ML-r2SCAN + SOC predicts that cubic BiRb3S3 (space group P213) has a conduction spin splitting coefficient α of 0.1305 eV Å.
ML-r2SCAN + SOC gives Rb2Nb3O5Cl7 (space group C2/c) a conduction spin splitting coefficient α of 0.0000 eV Å.
ML-r2SCAN + SOC predicts that monoclinic ReNHF5 (space group P21/m) has a conduction spin splitting coefficient α of 0.0000 eV Å.
ML-r2SCAN + SOC gives rhombohedral CoV7Cl12 (space group R-3) a conduction spin splitting coefficient α of 0.0000 eV Å.
ML-r2SCAN + SOC predicts that monoclinic NaScS2O8 (space group C2/m) has a conduction spin splitting coefficient α of 0.0000 eV Å.
ML-r2SCAN + SOC gives orthorhombic VCs3Te2S2 (space group Fmm2) a conduction spin splitting coefficient α of 0.0839 eV Å.
ML-r2SCAN + SOC predicts that orthorhombic AuZnKSe2 (space group Cmme) has a conduction spin splitting coefficient α of 0.0000 eV Å.
ML-r2SCAN + SOC predicts that monoclinic Be4Se6S18 (space group C2/m) has a conduction spin splitting coefficient α of 0.0000 eV Å.